Machine-learning estimates, not calculations

Q: What does ML-predicted r2SCAN+rVV10 give for Fm-3m CdF2(111) on C2/c LaNbO4(110)?
A: The work of interfacial separation is 0.99 J m⁻².

Q: What does ML-predicted r2SCAN+rVV10 give for TiO2(101) (I4_1/amd)/rhombohedral RbSmO2(10-14)?
A: The work of interfacial separation is 1.11 J m⁻².

Task: estimate the ML-predicted r2SCAN+rVV10 result for CuAu(101) on KBr(001) (rock salt structure) (remark: this method failed a lab check: a work of adhesion's change between two substrates).
Answer: work of separation (WoS) 0.48 J m⁻²

Q: What does ML-predicted r2SCAN+rVV10 give for tetragonal Zr2Ni(110)/fluorite-type RaF2(111) (remark: this method failed a lab check: work of separation)?
A: The work of interfacial separation is 1.05 J m⁻².

Task: estimate the ML-predicted r2SCAN+rVV10 result for P4/mmm MnPt(001) on P63/mmc PtSn(10-10).
Answer: work of interfacial separation 2.63 J m⁻²

Q: What does ML-predicted r2SCAN+rVV10 give for cubic Ca3BiN(100)/cubic SrSe(100)?
A: The work of interfacial separation is 0.71 J m⁻².

Task: estimate the ML-predicted r2SCAN+rVV10 result for AlB2-type ThNi2(0001)/AlB2-type YSi2(11-20).
Answer: work of interfacial separation 3.79 J m⁻²

Q: What does ML-predicted r2SCAN+rVV10 give for 1T-PtTe2(0001)/trigonal La2O3(01-11) (remark: this method failed a lab check: work of separation)?
A: The work of interfacial separation is 0.49 J m⁻².

Task: estimate the ML-predicted r2SCAN+rVV10 result for hexagonal HfB2(0001)/β-ThCl4(101) (remark: this method failed a lab check: work of separation).
Answer: work of interfacial separation 1.24 J m⁻²

Q: What does ML-predicted r2SCAN+rVV10 give for cubic LaNi2(111)/hexagonal TaB2(0001)?
A: The work of interfacial separation is 4.01 J m⁻².

Task: estimate the ML-predicted r2SCAN+rVV10 result for trigonal Ta2C(01-11)/orthorhombic BaBr2(001) (remark: this method failed a lab check: work of separation).
Answer: work of interfacial separation 0.71 J m⁻²

Q: What does ML-predicted r2SCAN+rVV10 give for L12 ThRh3(110)/monoclinic TiS3(001) (remark: this method failed a lab check: work of separation)?
A: The work of interfacial separation is 2.19 J m⁻².

Task: estimate the ML-predicted r2SCAN+rVV10 result for tetragonal TaP(101)/zinc-blende AlSb(100) (remark: this method failed a lab check: work of separation).
Answer: work of interfacial separation 2.16 J m⁻²

Q: What does ML-predicted r2SCAN+rVV10 give for orthorhombic GeSe(001)/rhombohedral KNdS2(0001)?
A: The work of interfacial separation is 0.34 J m⁻².

Q: What does ML-predicted r2SCAN+rVV10 give for trigonal PtSe2(0001)/tetragonal ZrO2(101) (remark: this method failed a lab check: work of separation)?
A: The work of interfacial separation is 0.57 J m⁻².

Q: What does ML-predicted r2SCAN+rVV10 give for tetragonal Ti5Te4(100)/cubic CoSi2(111)?
A: The work of interfacial separation is 0.87 J m⁻².

Task: estimate the ML-predicted r2SCAN+rVV10 result for I41/amd HfSiO4(110) on I-42m Cu2CdSiTe4(001).
Answer: work of interfacial separation 0.35 J m⁻²

Q: What does ML-predicted r2SCAN+rVV10 give for tetragonal NbTe4(100)/delafossite PtCoO2(11-20)?
A: The work of interfacial separation is 1.19 J m⁻².

Task: estimate the ML-predicted r2SCAN+rVV10 result for rock-salt TmN(100)/orthorhombic Al4CO4(010).
Answer: work of interfacial separation 0.65 J m⁻²

Q: What does ML-predicted r2SCAN+rVV10 give for SiO2(001) (I-42d)/trigonal Li2CeP2(0001)?
A: The work of interfacial separation is 1.81 J m⁻².

Q: What does ML-predicted r2SCAN+rVV10 give for fcc Ni(100)/hexagonal Co(10-10)?
A: The work of interfacial separation is 4.5 J m⁻².

Task: estimate the ML-predicted r2SCAN+rVV10 result for cubic NaCl(100)/tetragonal WO3(001).
Answer: work of interfacial separation 0.23 J m⁻²

Q: What does ML-predicted r2SCAN+rVV10 give for cubic YbHg(110)/cubic TiN(100)?
A: The work of interfacial separation is 1.55 J m⁻².

Task: estimate the ML-predicted r2SCAN+rVV10 result for L21 Co2MnAl(100)/orthorhombic ZrPtGe(001).
Answer: work of interfacial separation 3.82 J m⁻²